# ML estimates for real and hypothetical materials

When K4Zn3Sb3Te2As in P21/m, #11 is calculated with ML-HSE, the high-frequency dielectric constant is 7.3.
When AgCaAlF6 in P-31c is calculated with ML-HSE, the high-frequency dielectric constant is 2.0.
We ran ML-HSE on AgCrS2 in R3m, #160 and found that its high-frequency dielectric constant is 9.
We ran ML-HSE on Sr2BiAl3O8 in R3m, #160 and found that its high-frequency dielectric constant is 3.1.
We ran ML-HSE on SrMn3O10 in P1, #1 and found that its high-frequency dielectric constant is 4.2.
We ran ML-HSE on MnAs2Se2O4F12 in Fdd2, #43 and found that its high-frequency dielectric constant is 2.2.
We ran ML-r²SCAN on Mg3TeSe2 in Cc and found that its electronic contribution to the dielectric constant from r2SCAN is 4.6.
When PrB2O4Cl in P-1, #2 is calculated with ML-HSE, the high-frequency dielectric constant is 3.1.
When Hg4BiSbF10 in P1, #1 is calculated with ML-r²SCAN, the electronic contribution to the dielectric constant from r2SCAN is 4.1.
When NaBa3Be3(BO3)3F4 in P-1, #2 is calculated with ML-r²SCAN, the high-frequency dielectric constant is 2.6.
We ran ML-HSE on Cd2B10Pt3O20 in I-42d, #122 and found that its high-frequency dielectric constant is 3.6.
When Rb2ThMo3S12 in C2/c, #15 is calculated with ML-r²SCANh, the high-frequency dielectric constant is 5.1.
When LuAl2ZnCu3O7 in P21/m, #11 is calculated with ML-HSE, the high-frequency dielectric constant is 4.4.
When double perovskite Cs2KBiF6 is calculated with ML-HSE, the high-frequency dielectric constant is 2.2.
We ran ML-r²SCAN on Nb3Al6B4N3O18 in Cm and found that its high-frequency dielectric constant is 3.9.
When LiGaCr2O8 in C2/m, #12 is calculated with ML-HSE, the high-frequency dielectric constant is 3.7.